Estimated by a model fitted to DFT

{"compound": "monoclinic HfO2", "system": "(Hf_{i} + Nb_{Hf}) complex", "method": "ML-hybrid DFT (HSE06)", "remark": "shallow levels aren't counted", "ε(4+/3+) − E_v [eV]": 2.85}
{"compound": "4H-SiC", "space_group": "P63mc", "system": "Cu on Si's site next to interstitial C", "method": "ML-hybrid DFT (HSE06)", "binding energy of the complex for neutral pair from neutral constituents (energy released on pairing) [eV]": 4.14}
{"compound": "theta-Al2O3", "space_group": "C2/m", "system": "interstitial Fe next to interstitial Fe", "method": "ML-estimated hybrid DFT (HSE06)", "binding energy of the complex for Fe_{i}^• + Fe_{i}^•• ⇌ (Fe_{i}-Fe_{i})^••• (energy released on pairing) [eV]": -0.69}
{"compound": "β-Ga2O3", "system": "(Sc_{Ga} + Li_{Ga}) complex", "method": "ML-estimated hybrid DFT (HSE06)", "remark": "shallow levels aren't counted", "E_c − ε(+/0) [eV]": 3.15}
{"compound": "Si-I", "system": "(Fe_{i} + Zn_{Si}) complex", "method": "ML-predicted hybrid DFT (HSE06)", "remark": "shallow levels aren't counted", "ε(0/-) − E_v [eV]": 0.63}
{"compound": "HfSiO4", "space_group": "I41/amd", "system": "Be on Hf's site next to Ga on Hf's site", "method": "ML-hybrid DFT (HSE06)", "remark": "shallow levels aren't counted", "E_c − ε(+/0) [eV]": 6.8}
{"compound": "wurtzite GaN", "space_group": "P63mc", "system": "S on N's site next to interstitial Ni", "method": "ML-hybrid DFT (HSE06)", "binding energy of the complex for S_{N}^• + Ni_{i}^× ⇌ (S_{N}-Ni_{i})^• (energy released on pairing) [eV]": 0.05}
{"compound": "wurtzite AlN", "space_group": "P63mc", "system": "B on Al's site next to N on Al's site", "method": "ML-predicted hybrid DFT (HSE06)", "remark": "shallow levels aren't counted", "ε(2-/3-) − E_v [eV]": 4.69}
{"compound": "quartz (SiO2)", "space_group": "P3221", "system": "(Cr_{i} + V_{Si}) complex", "method": "estimated hybrid DFT (HSE06)", "remark": "shallow levels aren't counted", "E_c − ε(0/-) [eV]": 3.55}
{"compound": "InGaZnO4", "space_group": "P2/m", "system": "(Zn_{Ga} + Na_{Zn}) complex, an ordered alloy", "method": "ML-estimated hybrid DFT (HSE06)", "binding energy of the complex for Na_{Zn}′ + Zn_{Ga}^× ⇌ (Na_{Zn}-Zn_{Ga})′ (energy released on pairing) [eV]": 0.14}
{"compound": "HfZrO4", "space_group": "Pc", "system": "Cu migration by the interstitial mechanism, ordered ferroelectric, charge +1", "method": "ML-predicted hybrid DFT (HSE06)", "migration barrier [eV]": 1.2}
{"compound": "monoclinic ZrO2", "space_group": "P21/c", "system": "(Si_{O} + Cl_{O}) complex", "method": "ML-predicted hybrid DFT (HSE06)", "binding energy of the complex for n-type limit, E_F = E_c (energy released on pairing) [eV]": 0.44}